ML-r2SCAN+rVV10 with HSE06 band edges gives Pm-3m CsHgF3(100) on P63/mmc MoTe2(0001) a valence offset (film less substrate) of -0.9 eV.
ML-r2SCAN+rVV10 gives Al2As (space group R-3m) a shear modulus of 29 GPa.
ML-r2SCAN meta-GGA predicts that Hf2Zr2AsCN2 (space group P-3m1) has a predicted band gap of 0.0 eV.
ML-r2SCAN+rVV10 predicts that Cd(0001)/Mo-terminated MoB2(0001) (remark: this method failed a lab check) has a work of separation of 2.8 J/m².
ML-r2SCAN+rVV10 with HSE06 band edges gives a substitutional C impurity at the Sb site in ordered Ga0.875Al0.125Sb (space group F-43m) (at the chemical potential limit most favorable to the defect) (remark: further charges may be stable) a formation energy with Fermi level in mid gap of 2.0 eV.
ML-r2SCAN and r2SCAN+rVV10 gives ordered Sn0.9375Si0.0625S2 (space group R-3m) an electronic permittivity of 6.9.
an ML model of a learned potential gives Ge0.55Se0.28Si0.11S0.06 glass a density of 4.3 g/cm³.
ML-r2SCAN with HSE06 band edges predicts that a substitutional N impurity at the O site in NaCoPtO4 (space group Pnma) (at the chemical potential limit most favorable to the defect) (remark: further charges may be stable) has a formation energy with Fermi level in mid gap of 3.3 eV.